ML-DFT-r2SCAN predicts that Bi4Y2S9 (space group P-3c1, no. 165) has an electronic contribution to the dielectric constant of 9.

ML-DFT-r2SCAN predicts that CeCaSiO5 (space group C2/c, no. 15) has a r2SCAN electronic dielectric constant of 3.8.

ML-r2SCAN+U predicts that betaII-ZnLi2SiO4 has an electronic contribution to the dielectric constant of 2.9.

ML-DFT-HSE06 predicts that VO5P (space group P4/nmm, no. 129) has an electronic contribution to the dielectric constant of 3.7.

ML-DFT-r2SCAN predicts that K3Rb2In4I9 (space group I4/mmm) has a r2SCAN electronic dielectric constant of 4.5.

ML-r2SCANh gives TiRb2Br2Cl2F2 (space group P-1, no. 2) an electronic contribution to the dielectric constant of 2.8.

ML-DFT-r2SCAN gives C13H10ClNO3S (space group P-1, no. 2) a r2SCAN electronic dielectric constant of 3.0.

ML-DFT-r2SCAN predicts that KSbP2S6 (space group P21, no. 4) has a r2SCAN electronic dielectric constant of 5.3.

ML-HSE06, on the structure from r2SCAN+U gives CaSrKFrF6 (space group P21/c, no. 14) an electronic contribution to the dielectric constant of 2.1.

ML-DFT-r2SCAN predicts that GaAsS3 (space group Cmc21, no. 36) has a r2SCAN electronic dielectric constant of 9.

ML-DFT-r2SCAN predicts that Mo3BaSe10 (space group P21/c, no. 14) has an electronic contribution to the dielectric constant of 9.

ML-r2SCAN and r2SCAN+rVV10 predicts that YPSe3 (space group P21/m) has an electronic contribution to the dielectric constant of 7.6.

ML-HSEsol gives LuK2CsTe3 (space group C2/m, no. 12) an electronic contribution to the dielectric constant of 3.8.

ML-DFT-HSE06 gives Bi3Ag2LiTe6 (space group P3m1, no. 156) an electronic contribution to the dielectric constant of 18.

ML-DFT-r2SCAN predicts that Ca3Sb2 (space group R-3c, no. 167) has a r2SCAN electronic dielectric constant of 7.3.

ML-DFT-HSE06 gives C20H16N14Ni (space group P-1) an electronic contribution to the dielectric constant of 2.8.